These calculated values have been blurred a little, so none is exact

approximate hybrid DFT (HSE06) predicts that a complex of a La substitutional on Zr and an Al substitutional on Hf in ZrHfO4 (Pc, #7) (alloy in an ordered configuration) (remark: Al_Hf–La_Zr can rearrange into a lower defect) has a complex binding energy for (Al_Hf-La_Zr)′′ formed from Al_Hf′ + La_Zr′ (> 0 is attractive) of 0.03 eV.
approximate hybrid DFT (HSE06) predicts that a complex of Cr at an interstitial site and C at a substitutional site in Si has a (+/0) defect level above the top of the valence band of 1.03 eV.
approximate hybrid DFT (HSE06) predicts that a complex of a Zn substitutional on Al and a C substitutional on Al in alpha-Al2O3 (remark: C_Al–Zn_Al(-3) has rearranged away from the named sites; the host may rearrange around C_Al–Zn_Al(-3); C_Al–Zn_Al(-6) has rearranged away from the named sites; the host may rearrange around C_Al–Zn_Al(-6); C_Al–Zn_Al(-6) may not be converged) has a (3−/6−) defect level above the top of the valence band of 7.01 eV.
approximate hybrid DFT (HSE06) gives a complex of F at an interstitial site and a Zn substitutional on In in bixbyite In2O3 (Ia-3, #206) (remark: Zn_In–F_i(0) can rearrange into a lower defect; the host may rearrange around Zn_In–F_i(0); Zn_In–F_i can rearrange into a lower defect) a (0/−) defect level above the top of the valence band of 0.88 eV.
approximate hybrid DFT (HSE06) gives a complex of a N substitutional on C and a Mg substitutional on Si in 4H-SiC (P63mc, #186) a complex binding energy for Fermi level in the middle of the gap (> 0 is attractive) of 2.23 eV.
approximate hybrid DFT (HSE06) gives a complex of a Zr substitutional on Hf and an Y substitutional on Hf in m-HfO2 a complex binding energy for (Y_Hf-Zr_Hf)^{×} formed from Y_Hf^{×} + Zr_Hf^{×} (> 0 is attractive) of 0.53 eV.
approximate hybrid DFT (HSE06) predicts that a complex of an O substitutional on N and a N-on-B antisite in h-BN (P63/mmc, #194) has a (0/−) defect level above the top of the valence band of 4.68 eV.
approximate hybrid DFT (HSE06) gives Ge on Ga's site next to Mn on Ga's site in wurtzite GaN (P63mc) a complex binding energy for (Ge_Ga-Mn_Ga)^{••} formed from Ge_Ga^{•} + Mn_Ga^{•} (> 0 is attractive) of -0.26 eV.
approximate hybrid DFT (HSE06) gives a magnesium divacancy in MgO (remark: v_Mg–v_Mg(-4) may not be converged) a complex binding energy for (V_Mg-V_Mg)′′′′ formed from V_Mg′′ + V_Mg′′ (> 0 is attractive) of -1.88 eV.
approximate hybrid DFT (HSE06) gives a complex of a Si vacancy and a Zr substitutional on Si in quartz (SiO2) (P3221, #154) (remark: Zr_Si–v_Si(-4) can rearrange into a lower defect; Zr_Si–v_Si(-4) has rearranged away from the named sites; Zr_Si–v_Si(-4) may not be converged; Zr_Si–v_Si can rearrange into a lower defect; v_Si(-4) may not be converged) a complex binding energy for (Zr_Si-V_Si)′′′′ formed from Zr_Si^{×} + V_Si′′′′ (> 0 is attractive) of 1.59 eV.
approximate hybrid DFT (HSE06) predicts that a vacancy of Ge next to interstitial H in alpha-quartz GeO2 (P3121) (remark: v_Ge–H_i(+1) can rearrange into a lower defect; v_Ge–H_i can rearrange into a lower defect; v_Ge can rearrange into a lower defect) has a complex binding energy for (V_Ge-H_i)^{•} formed from V_Ge^{×} + H_i^{•} (> 0 is attractive) of 1.37 eV.
approximate hybrid DFT (HSE06) predicts that a complex of a N substitutional on O and an Al substitutional on Ga in ZnGaInO4 (P2/m, #10) (alloy in an ordered configuration) has a complex binding energy for neutral pair from neutral constituents (> 0 is attractive) of -0.24 eV.
approximate hybrid DFT (HSE06) predicts that a complex of H at an interstitial site and a N substitutional on O in zircon-type HfSiO4 has a complex binding energy for (N_O-H_i)^{••} formed from N_O^{•} + H_i^{•} (> 0 is attractive) of 0.18 eV.
approximate hybrid DFT (HSE06) predicts that a complex of a S vacancy and a N substitutional on S in 2H-WS2 (P63/mmc, #194) has a complex binding energy for (N_S-V_S)′ formed from N_S′ + V_S^{×} (> 0 is attractive) of 0.31 eV.
approximate hybrid DFT (HSE06) gives N on C's site next to a vacancy of C in C (Fd-3m) a (+/0) defect level above the top of the valence band of 1.22 eV.
approximate hybrid DFT (HSE06) predicts that a complex of a Ga vacancy and a N substitutional on As in GaAs (remark: v_Ga can rearrange into a lower defect) has a complex binding energy for (N_As-V_Ga)′ formed from N_As^{×} + V_Ga′ (> 0 is attractive) of 0.81 eV.
approximate hybrid DFT (HSE06) gives interstitial H next to interstitial H in monoclinic ZrO2 (P21/c) a complex binding energy for Fermi level in the middle of the gap (> 0 is attractive) of -0.17 eV.